Machine-learning estimates, not calculations

We ran ML-predicted HSE06 on the selenium–yttrium complex (Se<sub>C</sub>–Y<sub>Si</sub>) in 4H-SiC [P6<sub>3</sub>mc] (remark: shallow levels aren't counted) and found that its (+2/+1) double donor level above the valence band is 0.12 eV.